Q: What does ML-r2SCAN+rVV10 give for the Hf (0001)/PtS2 monolayer contact?
A: The work of separation without relaxation is 4.92 J/m2.

Task: estimate the ML-DFT-r2SCAN result for an amorphous SiO2/HfO2 stack with an oxide layer whose cations are 75% tungsten and 25% titanium (remark: a learned potential made the glass; this method failed a lab check; the HfO2 is largely crystalline).
Answer: threshold voltage shift -0.191 V

Q: What does ML-r2SCAN and HSE06 give for Y2MoO6 (I-42m)?
A: The ε(0) is 12.5.

Task: estimate the ML-DFT-HSE06 result for Cs2TeCl2F4 (C2/c, No. 15).
Answer: predicted electronic band gap 4.65 eV

Task: estimate the ML-DFT-HSE06 result for YNaI4 (P2/c, No. 13).
Answer: predicted electronic band gap 3.93 eV

Task: estimate the ML-r2SCAN+rVV10 with HSE06 band edges result for As substituting for Se (As(Se)) in PbMo3HgTl2Se9 (R3c, No. 161) (at the allowed chemical potentials that minimize its formation energy) (remark: further charges may be stable).
Answer: formation energy ΔE_f with the Fermi level at the center of the bandgap 0.55 eV

Q: What does ML-DFT-r2SCAN give for aragonite-type AmBO3?
A: The CBM effective mass is 9.9 m0.

Q: What does ML-r2SCAN with HSE06 band edges give for C substituting for P (C(P)) in α-CdP2 (remark: further charges may be stable)?
A: The (0/-1) charge transition level above the VBM is 0.55 eV.

Q: What does an ML model of a dielectric-dependent hybrid + spin-orbit coupling give for the SrHfO3–BaSnO3 heterointerface grown on PrScO3(001) (remark: this method failed a lab check)?
A: The conduction-band edge of the second layer above that of the first layer is -3.07 eV.

Task: estimate the ML-r2SCAN+rVV10 with HSE06 band edges result for a Zn (0001)/YF3 (001) stack.
Answer: electron Schottky barrier 4.16 eV

Task: estimate the ML-DFT-r2SCAN result for an amorphous SiO2/HfO2 stack with an oxide layer whose cations are 75% tin and 25% niobium (remark: a learned potential made the glass; this method failed a lab check; the HfO2 is largely crystalline).
Answer: threshold voltage shift -0.092 V

Task: estimate the ML-DFT-r2SCAN result for a Bi3Ni gate electrode on a-Al2O3 (remark: a learned potential made the glass; this method failed a lab check).
Answer: gate electrode EWF 4.34 eV

Q: What does ML-r2SCAN+rVV10 with HSE06 band edges give for Pmc21 AlInN2(010) [wurtzite (10-10)] on Fm-3m RbCl(100)?
A: The valence-band edge of the film above that of the substrate is 2.53 eV.

Task: estimate the ML-r2SCAN+U result for MnCeLa5O10 (P21/c, No. 14).
Answer: predicted electronic band gap 1.10 eV

Q: What does ML-r2SCAN+rVV10 give for monolayer PtTe2 on Nb(110)?
A: The work of separation without relaxation is 2.02 J/m2.

Task: estimate the ML-r2SCAN+rVV10 result for amorphous 57.5HfO2·19Al2O3·11.8Y2O3·11.8ZrO2 (remark: a learned potential made the glass).
Answer: Young's modulus 142 GPa

Task: estimate the ML-DFT-r2SCAN result for Cu2SiTe3 (Cc).
Answer: direction-averaged coefficient of linear thermal expansion (CLTE) at room temperature 10.7 10⁻⁶/K

Task: estimate the ML-DFT-PBEsol result for a (110)-oriented Cr2VGe surface (Fm-3m, No. 225).
Answer: work function Φ 4.68 eV

Q: What does ML-r2SCAN+rVV10 give for an Al (111)/WO3 (001) stack (remark: this method failed a lab check)?
A: The work of interfacial separation per unit area is 1.32 J/m2.

Task: estimate the ML-DFT-r2SCAN result for VZn2Te4 (Pma2, No. 28).
Answer: predicted electronic band gap 0.00 eV

Q: What does ML-r2SCAN with HSE06 band edges give for an interstitial H atom (H(i)) in BiIr2Ti2As (Pm, No. 6) (at the allowed chemical potentials that minimize its formation energy) (remark: further charges may be stable)?
A: The formation energy ΔE_f with the Fermi level at the center of the bandgap is 1.54 eV.

Task: estimate the ML-r2SCAN+rVV10 with HSE06 band edges result for a Cu (001)/CaSnO3 (001) stack.
Answer: electron Schottky barrier 0.78 eV

Q: What does ML-DFT-HSE06 give for Fe2Bi4O4Te3 (I4/mmm, No. 139)?
A: The enthalpy of formation is -0.69 eV per atom.

Task: estimate the ML-r2SCAN with HSE06 band edges result for O substituting for N (O(N)) in Ca4SiN4 (P21/c, No. 14) (at the allowed chemical potentials that minimize its formation energy) (remark: further charges may be stable).
Answer: formation energy ΔE_f with the Fermi level at the center of the bandgap -0.13 eV

Task: estimate the ML-r2SCAN+rVV10 with HSE06 band edges result for a Zn (0001)/YF3 (111) stack.
Answer: electron Schottky barrier 4.01 eV

Q: What does ML-r2SCAN+rVV10 give for ThSbTe (P4/nmm, No. 129)?
A: The K_0 is 78 GPa.

Q: What does ML-r2SCAN+rVV10 with HSE06 band edges give for an Ir (111)/LiYF4 (112) stack?
A: The electron Schottky barrier is 4.90 eV.

Task: estimate the ML-r2SCAN+rVV10 with HSE06 band edges result for a SmRh (110) contact on ScNiBi (110) (remark: this method failed a lab check; 4f levels left out).
Answer: electron Schottky barrier 0.22 eV

Q: What does ML-r2SCAN+rVV10 give for bilayer Nb2AgS4 (remark: this method failed a lab check)?
A: The separation work is 0.406 J/m2.

Q: What does ML-r2SCAN+rVV10 give for amorphous Sn25In24Se51 (remark: a learned potential made the glass)?
A: The Young's modulus is 31.1 GPa.

Q: What does ML-r2SCAN+rVV10 with HSE06 band edges give for Zn substituting for Sb (Zn(Sb)) in Ca3SbCl3 (Pm-3m, No. 221) (at the allowed chemical potentials that minimize its formation energy) (remark: further charges may be stable)?
A: The formation energy ΔE_f with the Fermi level at the center of the bandgap is 1.09 eV.

Task: estimate the ML-r2SCAN with HSE06 band edges result for NiSb on diamond(001) (remark: this method failed a lab check).
Answer: electron Schottky barrier 4.48 eV